At the ML-r2SCAN meta-GGA level, D88 V5Si3 shows an average linear thermal expansion coefficient at 300 K of 7.5 ppm/°C. According to ML-r²SCAN, quasi-harmonic to first order, Mg4Sn3Ge3Ir2 (space group Cm, No. 8) has a direction-averaged linear expansion coefficient αL(300 K) computed with the r2SCAN functional of 12.7 ppm/°C. According to ML-r²SCAN, quasi-harmonic to first order, TiFeN (space group P4_2/mmc, No. 131) has a direction-averaged linear expansion coefficient αL(300 K) computed with the r2SCAN functional of 6.7 ppm/°C. According to ML-r²SCAN+U, Nb2Fe2NiO8 (space group Cmce, No. 64) has an average linear thermal expansion coefficient at 300 K of 6.6 ppm/°C. At the ML-r²SCAN, quasi-harmonic to first order level, Ba3SrNd2Cu6O14 (space group P1, No. 1) shows a direction-averaged linear expansion coefficient αL(300 K) computed with the r2SCAN functional of 13.2 ppm/°C. At the ML-r²SCAN, quasi-harmonic to first order level, SrRhGe3 (space group Cccm, No. 66) shows a direction-averaged linear expansion coefficient αL(300 K) computed with the r2SCAN functional of 13.2 ppm/°C. At the ML-r²SCAN, quasi-harmonic to first order level, Ga2SbP (space group I-42d) shows a direction-averaged linear expansion coefficient αL(300 K) computed with the r2SCAN functional of 6.6 ppm/°C. At the ML-r²SCAN, quasi-harmonic to first order level, CuMgOF2 (space group P6_3/mmc, No. 194) shows a direction-averaged linear expansion coefficient αL(300 K) computed with the r2SCAN functional of 10.6 ppm/°C. At the ML-r²SCAN+rVV10, quasi-harmonic to first order level, Na2PaTe3 (space group C2/m, No. 12) shows a direction-averaged linear expansion coefficient αL(300 K) computed with the r2SCAN functional of 20.2 ppm/°C. At the ML-r²SCAN, quasi-harmonic to first order level, VCoSi (space group Pnma, No. 62) shows a direction-averaged linear expansion coefficient αL(300 K) computed with the r2SCAN functional of 7.8 ppm/°C. According to ML-r2SCAN meta-GGA, RuSe2 (space group P4_2/mnm, No. 136) has an average linear thermal expansion coefficient at 300 K of 7.2 ppm/°C. At the ML-r2SCAN meta-GGA level, Au3Al (space group Fm-3m) shows an average linear thermal expansion coefficient at 300 K of 21.4 ppm/°C. According to ML-r²SCAN, quasi-harmonic to first order, Ta2NbPd8 (space group C2/m, No. 12) has a direction-averaged linear expansion coefficient αL(300 K) computed with the r2SCAN functional of 9.8 ppm/°C. According to ML-r²SCAN, quasi-harmonic to first order, Ag2KFeF6 (space group Cc, No. 9) has a direction-averaged linear expansion coefficient αL(300 K) computed with the r2SCAN functional of 24.7 ppm/°C. According to ML-r²SCAN, quasi-harmonic to first order, Sc4Ir7Ge6 (space group Im-3m, No. 229) has a direction-averaged linear expansion coefficient αL(300 K) computed with the r2SCAN functional of 8.6 ppm/°C. According to ML-r2SCAN meta-GGA, Y2Te3 (space group Fddd, No. 70) has an average linear thermal expansion coefficient at 300 K of 11.7 ppm/°C. At the ML-r2SCAN meta-GGA level, Y4Zr4O5N4I6 (space group P-4m2, No. 115) shows an average linear thermal expansion coefficient at 300 K of 10.6 ppm/°C. According to ML-r2SCAN meta-GGA, Ba2As (space group I4/mmm, No. 139) has an average linear thermal expansion coefficient at 300 K of 19.6 ppm/°C. According to ML-r2SCAN meta-GGA, KZnF3 (space group P63/mmc) has an average linear thermal expansion coefficient at 300 K of 22.1 ppm/°C. According to ML-r2SCAN meta-GGA, RhAg3 (space group P4_2/mnm, No. 136) has an average linear thermal expansion coefficient at 300 K of 15.8 ppm/°C. At the ML-r²SCAN, quasi-harmonic to first order level, Co5B16 (space group Iba2, No. 45) shows a direction-averaged linear expansion coefficient αL(300 K) computed with the r2SCAN functional of 6.0 ppm/°C. According to ML-r²SCAN, quasi-harmonic to first order, Nb7CrFe3Co4Rh6 (space group F-43m, No. 216) has a direction-averaged linear expansion coefficient αL(300 K) computed with the r2SCAN functional of 7.8 ppm/°C. According to ML-r²SCAN, quasi-harmonic to first order, Rb16Se7 (space group I-43m, No. 217) has a direction-averaged linear expansion coefficient αL(300 K) computed with the r2SCAN functional of 28.6 ppm/°C. According to ML-r²SCAN, quasi-harmonic to first order, Hf2Ti2Al2O11 (space group P-31m, No. 162) has a direction-averaged linear expansion coefficient αL(300 K) computed with the r2SCAN functional of 5.7 ppm/°C.